{"formula": "Ag (111)/TbMg (111) junction", "xc": "ML-r2SCAN+rVV10", "remark": "this method failed a lab check", "work of separation W_sep [J/m^2]": 2.24}
{"formula": "Sr0.5Ca0.5SnO3/BaTiO3 heterojunction (substrate: SrTiO3(001))", "xc": "an ML model of a dielectric-dependent hybrid+SOC", "remark": "this method failed a lab check", "conduction band step from Sr0.5Ca0.5SnO3 to BaTiO3 [eV]": -0.69}
{"formula": "orthorhombic Mn2IrO6", "sg": "Pmma, No. 51", "xc": "ML-r2SCAN", "estimated band gap [eV]": 0.00}
{"formula": "orthorhombic Zn3BeO4", "sg": "Pmn21, No. 31", "case": "substitutional carbon on the oxygen site (C(O))", "xc": "ML-r2SCAN with HSE06 band edges", "remark": "further charges may be stable", "(1+/0) defect level above the top of the valence band [eV]": 1.68}
{"formula": "orthorhombic Mn3ZnB4", "sg": "Pmmm, No. 47", "case": "(112)-oriented surface", "xc": "ML-r2SCAN", "E_ads(H) from r2SCAN [eV]": -0.57}
{"formula": "orthorhombic Rb2Sn3S4", "sg": "Fmmm, No. 69", "case": "(001)-oriented surface", "xc": "ML-r2SCAN+rVV10", "ionization energy [eV]": 4.03}
{"formula": "monoclinic ScGa2AlO6", "sg": "C2/c, No. 15", "xc": "ML-r2SCAN", "shear modulus [GPa]": 86}
{"formula": "cubic Zr4Bi3", "sg": "I-43d, No. 220", "case": "(110)-oriented surface", "xc": "ML-r2SCAN+rVV10", "work function Φ [eV]": 3.71}
{"formula": "MnTa gate on a-HfSiO4", "xc": "ML-r2SCAN", "remark": "a learned potential made the glass; this method failed a lab check", "effective work function of the metal on the dielectric [eV]": 4.19}
{"formula": "rhombohedral Sc5Mo2", "sg": "R-3m, No. 166", "case": "(0001)-oriented surface", "xc": "ML-r2SCAN", "surface energy [J/m^2]": 1.21}
{"formula": "rhombohedral AgIn(SeO4)2", "sg": "R-3, No. 148", "case": "(3-2-12)-oriented surface", "xc": "ML-r2SCAN", "surface energy [J/m^2]": 0.37}
{"formula": "RuOs3Si4", "sg": "Im-3m", "xc": "ML-r2SCAN, quasi-harmonic to first order", "r²SCAN orientation-averaged coefficient of linear thermal expansion at 300 K [10⁻⁶/K]": 7.3}
{"formula": "trigonal In2SbSeS", "sg": "P-3m1, No. 164", "xc": "ML-r2SCAN", "shear modulus [GPa]": 12.0}
{"formula": "SmSnGa4", "sg": "Cmcm", "xc": "ML-r2SCAN", "shear modulus [GPa]": 25.6}
{"formula": "orthorhombic ordered Hg0.25Zn0.75Te", "sg": "Pmn21, No. 31", "case": "substitutional sodium on the zinc site (Na(Zn))", "xc": "ML-HSE06", "remark": "further charges may be stable", "(0/1−) defect level above the top of the valence band [eV]": 0.03}
{"formula": "orthorhombic Rb2NaAlBi2", "sg": "Ibam, No. 72", "case": "(211)-oriented surface", "xc": "ML-r2SCAN", "surface energy [J/m^2]": 0.29}
{"formula": "LaGa0.25Y0.75O3/LaAl0.25Sc0.75O3 heterojunction (substrate: LaScO3(001))", "xc": "an ML model of a dielectric-dependent hybrid+SOC", "remark": "this method failed a lab check", "valence band step from LaAl0.25Sc0.75O3 to LaGa0.25Y0.75O3 [eV]": -0.05}
{"formula": "glassy Si0.87Y0.13O1.94", "xc": "ML-r2SCAN", "remark": "a learned potential made the glass", "formation energy per atom [eV/atom]": -3.01}
{"formula": "orthorhombic K7Y7GeP14O51", "sg": "Pccm, No. 49", "case": "substitutional zirconium on the yttrium site (Zr(Y))", "xc": "ML-HSE06", "remark": "further charges may be stable", "(1+/0) defect level above the top of the valence band [eV]": 5.10}
{"formula": "orthorhombic PdGa2O5", "sg": "Pnnm, No. 58", "xc": "ML-r2SCAN", "bulk modulus K [GPa]": 137}
{"formula": "monoclinic Mn4AlSnGe", "sg": "C2/m, No. 12", "xc": "ML-PBEsol", "bulk resistivity at room temperature [μΩ cm]": 104}
{"formula": "trigonal Zn4V2O9", "sg": "P-3c1, No. 165", "xc": "ML-r2SCAN", "high-frequency dielectric constant": 6.18}
{"formula": "cubic PdAu3", "sg": "Pm-3m, No. 221", "xc": "ML-r2SCAN", "bulk resistivity at room temperature [μΩ cm]": 3.76}
{"formula": "glassy Ge0.59N0.41 (ρ = 2.615 g/cm³)", "xc": "ML-r2SCAN", "remark": "a learned potential made the glass", "static relative permittivity": 17.0}
{"formula": "triclinic C11H12N4O3S", "sg": "P-1, No. 2", "case": "native nitrogen interstitial (N(i))", "xc": "ML-DD-RSH-CAM", "remark": "further charges may be stable", "(1+/0) defect level above the top of the valence band [eV]": 1.67}
{"formula": "orthorhombic SrVO2(SeO3)F", "sg": "Pbca, No. 61", "case": "substitutional tungsten on the vanadium site (W(V)), in the growth that favours it most", "xc": "ML-r2SCAN with HSE06 band edges", "remark": "further charges may be stable", "E_form (E_F at midgap) [eV]": 0.26}
{"formula": "A15 tungsten", "case": "isolated Si solute atom", "xc": "ML-r2SCAN", "impurity solution energy relative to its pure element [eV]": 0.19}
{"formula": "orthorhombic Ca12Nb5Bi2", "sg": "Pmmn, No. 59", "xc": "ML-r2SCAN", "formation energy per atom [eV/atom]": -0.12}
{"formula": "triclinic Bi2P2O5S", "sg": "P-1, No. 2", "xc": "ML-r2SCAN+D4", "remark": "without LO-TO splitting", "highest phonon wavenumber at q = 0 (without LO–TO splitting) [cm-1]": 1026}
{"formula": "monoclinic C5H12ClInO", "sg": "P21/c, No. 14", "xc": "ML-r2SCAN+rVV10", "estimated band gap [eV]": 4.67}
{"formula": "monoclinic K2U3NbO12", "sg": "C2/m, No. 12", "xc": "ML-r2SCAN+U", "estimated band gap [eV]": 1.65}
{"formula": "monoclinic RbHoW2O8", "sg": "C2/c, No. 15", "case": "at 300 K", "xc": "ML-r2SCAN", "lattice thermal conductivity without isotope scattering [W/m·K]": 2.84}